Estimated by a model fitted to DFT

With ML-estimated r²SCAN+rVV10, we obtain for fcc Cu(110) on a cubic FeRh(100) substrate a separation work of 3.48 J/m².